Machine-learning estimates for known or invented materials:

When Mg vacancy in MgSnGe2O6 (C2/c) (in the growth that favours it most) is calculated with ML-r²SCAN with HSE06 band edges (remark: further charges may be stable), the E_form (EF at midgap) is 1.46 eV.